Surrogate-model predictions

{"compound": "Ce(001) on ZrO2(210) (polar orthorhombic hafnia structure)", "method": "ML-estimated r2SCAN+rVV10", "remark": "this method failed a lab check: a work of adhesion's change between two substrates", "ideal work of separation (W_sep) [J/m²]": 1.95}
{"compound": "Pm-3m TbMg(110) on Fd-3m SrPd2(110)", "method": "ML-estimated r2SCAN+rVV10", "separation work [J/m²]": 2.57}
{"compound": "CaSnO3 (001)/Zr (0001) interface", "method": "ML-estimated r2SCAN+rVV10", "remark": "this method failed a lab check: a work of adhesion's change between two substrates", "ideal work of separation (W_sep) [J/m²]": 4.68}
{"compound": "TiSi (001)/Tl (0001) interface", "method": "ML-estimated r2SCAN+rVV10", "remark": "this method has passed no lab check, and failed one on pairs that react", "ideal work of separation (W_sep) [J/m²]": 1.32}
{"compound": "film of cubic Ba3SnO (111) on cubic CuBr (111)A", "method": "ML-estimated r2SCAN+rVV10", "remark": "this method failed a lab check: work of separation", "separation work [J/m²]": 1.61}
{"compound": "film of cubic Fe (100) on orthorhombic ZrO2 (110)", "method": "ML-estimated r2SCAN+rVV10", "remark": "this method failed a lab check: work of separation", "separation work [J/m²]": 1.67}
{"compound": "film of cubic LiZn (111) on cubic Cu (111)", "method": "ML-estimated r2SCAN+rVV10", "separation work [J/m²]": 2.12}
{"compound": "Pm-3m CsCl(100) on Pm-3m KZnF3(100)", "method": "ML-estimated r2SCAN+rVV10", "separation work [J/m²]": 0.5}